# Properties predicted by machine learning for possibly hypothetical materials (not calculations)

CrDy3HgS7 (P63, hexagonal); ML-r2SCAN and HSE06; maximum longitudinal piezoelectric voltage coefficient g33*: 56 mV m/N
Zn5TeO4 (C2221); ML-r²SCAN; maximum longitudinal piezoelectric voltage coefficient g33*: 36 mV m/N
C12H22BaO14 (C2, monoclinic); ML-r2SCAN+rVV10 and r2SCAN; maximum longitudinal piezoelectric voltage coefficient g33*: 153 mV m/N
sodium nickel orthophosphate (NaNiPO4) (Fdd2, orthorhombic); ML-r2SCAN+U and HSE06; maximum longitudinal piezoelectric voltage coefficient g33*: 74 mV m/N
Li2ZnGeTe4 (I-42m); ML-r2SCAN+rVV10 and r2SCAN; maximum longitudinal piezoelectric voltage coefficient g33*: 21 mV m/N
CaGeP6Sr5 (I-4m2, tetragonal); ML-r²SCAN; maximum longitudinal piezoelectric voltage coefficient g33*: 32 mV m/N
F6Mn4O (P212121, orthorhombic); ML-r²SCAN; maximum longitudinal piezoelectric voltage coefficient g33*: 23 mV m/N
BaAcO2Br (I4mm); ML-r2SCAN+rVV10 and r2SCAN; maximum longitudinal piezoelectric voltage coefficient g33*: 113 mV m/N
sodium metathioantimonite (NaSbS2) (P1, triclinic); ML-r2SCAN+rVV10 and r2SCAN; maximum longitudinal piezoelectric voltage coefficient g33*: 177 mV m/N
Al6O10Zn (Cm, monoclinic); ML-r²SCAN; maximum longitudinal piezoelectric voltage coefficient g33*: 7 mV m/N
Be5S4Se (Pm, monoclinic); ML-r²SCAN; maximum longitudinal piezoelectric voltage coefficient g33*: 28 mV m/N
Ga7InAs8 (F-43m); ML-r²SCAN; maximum longitudinal piezoelectric voltage coefficient g33*: 18 mV m/N
Ba2InLaS5 (Cmc21, orthorhombic); ML-r2SCAN+rVV10 and r2SCAN; maximum longitudinal piezoelectric voltage coefficient g33*: 57 mV m/N
BaF4OV (Fdd2, orthorhombic); ML-r2SCAN+U and HSE06; maximum longitudinal piezoelectric voltage coefficient g33*: 102 mV m/N
InO6PtSb (P42nm, tetragonal); ML-r²SCAN; maximum longitudinal piezoelectric voltage coefficient g33*: 5 mV m/N
MgNiO6ScTa (R3, rhombohedral); ML-r2SCAN+U and HSE06; maximum longitudinal piezoelectric voltage coefficient g33*: 26 mV m/N
As6BiNb3O24 (R3, rhombohedral); ML-r²SCAN; maximum longitudinal piezoelectric voltage coefficient g33*: 42 mV m/N
CaAsP (C2); ML-r²SCAN; maximum longitudinal piezoelectric voltage coefficient g33*: 16 mV m/N
Na2GeS3 (Cmc21); ML-r²SCAN; maximum longitudinal piezoelectric voltage coefficient g33*: 132 mV m/N
Zn8Se7Te (F-43m); ML-r²SCAN; maximum longitudinal piezoelectric voltage coefficient g33*: 2 mV m/N
Mg4Se3O (Pmn21); ML-r2SCAN+rVV10 and r2SCAN; maximum longitudinal piezoelectric voltage coefficient g33*: 158 mV m/N
AsNb3O24P6 (R3, rhombohedral); ML-r²SCAN; maximum longitudinal piezoelectric voltage coefficient g33*: 78 mV m/N
Cd4S2SeTe (I-42m, tetragonal); ML-r2SCAN+rVV10 and r2SCAN; maximum longitudinal piezoelectric voltage coefficient g33*: 62 mV m/N
Na2O11Ta4 (Cc, monoclinic); ML-r²SCAN; maximum longitudinal piezoelectric voltage coefficient g33*: 26 mV m/N
BLa3S6 (Cmc21, orthorhombic); ML-r2SCAN+rVV10 and r2SCAN; maximum longitudinal piezoelectric voltage coefficient g33*: 21 mV m/N
Ag3P11 (Cm, monoclinic); ML-r²SCAN; maximum longitudinal piezoelectric voltage coefficient g33*: 21 mV m/N
BaCaN2Zn (I4mm, tetragonal); ML-r²SCAN; maximum longitudinal piezoelectric voltage coefficient g33*: 30 mV m/N
LaZrRuO6 (P312); ML-r2SCAN and HSE06; maximum longitudinal piezoelectric voltage coefficient g33*: 18 mV m/N
Ca2N2Zn (Cmc21, orthorhombic); ML-r²SCAN; maximum longitudinal piezoelectric voltage coefficient g33*: 55 mV m/N
SrMg(O2)2 (C2); ML-r²SCAN; maximum longitudinal piezoelectric voltage coefficient g33*: 29 mV m/N
HgSe2Zn (Cm, monoclinic); ML-r²SCAN; maximum longitudinal piezoelectric voltage coefficient g33*: 39 mV m/N
HgMgS2 (P-4m2, tetragonal); ML-r²SCAN; maximum longitudinal piezoelectric voltage coefficient g33*: 92 mV m/N